Machine-learning estimates, not calculations

an A15 W(111)/Ag3Sn(100) stack was studied in ML-estimated r²SCAN+rVV10, where its work of separation equals 3.28 J/m².

an YH2(111)/tetragonal YSi2(103) stack was studied in ML-estimated r²SCAN+rVV10, where its work of separation equals 1.46 J/m².

Within ML-estimated r²SCAN+rVV10, a Hf3Si2(100)/Mo3Te4(01-12) stack is found to have a work of separation of 1.59 J/m².

Amm2 KNbO3(100) on P-42m AgIn5Se8(001) was studied in ML-estimated r²SCAN+rVV10, where its work of separation equals 0.38 J/m².